To the reader: each result here is what a machine-learned model estimates the named functional would give, not a calculation or measurement. Some random noise has been added.

ML-predicted HSE06 predicts the binding energy (separated minus paired, all defects neutral) for the nearest-neighbour configuration of Zr at a site normally held by Ge and Mg on the Si sublattice in SiGe, ordered as zinc blende (the real alloy is random) to be 1.9 eV.
For silicon containing Ta at an interstitial site attached to a dopant-vacancy complex of composition Bi4V, the trap binding energy (last interstitial only, all species neutral, positive if trapped) expected from ML-predicted HSE06 is 0.7 eV.
The ML-predicted HSE06 prediction for the neutral-pair binding energy of SiGe (F-43m) containing Ru substituting for Ge and the Au-on-Si substitution as nearest neighbours is 0.7 eV.
Note on a defect pair in germanium with a substitutional Bi atom next to substitutional Cu on the Ge site (remark: all defects neutral): binding energy with ML-predicted HSE06 is 1.63 eV.
For Mn at an interstitial site bound to a vacancy decorated with one Zn on adjacent substitutional sites in silicon, the incremental binding energy (separate cluster and interstitial minus the combined complex, all neutral) at the ML-predicted HSE06 level of theory is 2.8 eV.
Result for B on the Ge sublattice and Ta at an interstitial site in adjacent positions in the germanium lattice, ML-predicted HSE06 level, neutral-pair binding energy: about 1.5 eV.
In the case of interstitial vanadium adjacent to O on the Ge sublattice in SiGe, ordered as zinc blende (the real alloy is random), the neutral binding energy (referenced to the two isolated neutral defects, positive if pairing is favoured) from ML-predicted HSE06 is 2.29 eV.
Applied to substitutional Cr on the Si site as a nearest neighbour of Cu at a site normally held by Ge in SiGe, ordered as zinc blende (the real alloy is random), ML-predicted HSE06 gives the binding energy (energy released when two neutral defects form a neutral pair) as 0.90 eV.
The ML-predicted HSE06 result for the pair dissociation energy (energy needed to split the neutral pair into isolated neutral defects) of the nearest-neighbour configuration of Co occupying one Si site and the As_Si substitutional defect in SiGe, ordered as zinc blende (the real alloy is random) is about 1.18 eV.
The ML-predicted HSE06 prediction for the pair binding energy (neutral charge states, negative if unbound) of a defect pair in germanium with one vanadium atom in place of a host Ge atom next to Si substituting for Ge is about 0.27 eV.
This section concerns an interstitial Mo atom as a nearest neighbour of an extra Zr atom between lattice sites in silicon, whose binding energy (separated minus paired, all defects neutral) in ML-predicted HSE06 is 1.3 eV.
Property: defect binding energy (pair and separate parts all uncharged, positive means bound); system: O substituting for Ge in the first coordination shell of a single Li interstitial in SiGe (F-43m); ML-predicted HSE06 value: 1.1 eV.
The neutral-interstitial binding energy obtained with ML-predicted HSE06 for one Zr atom in an interstitial position held at a complex of one vacancy and two N on adjoining lattice sites in Ge (Fd-3m) is 4.8 eV.
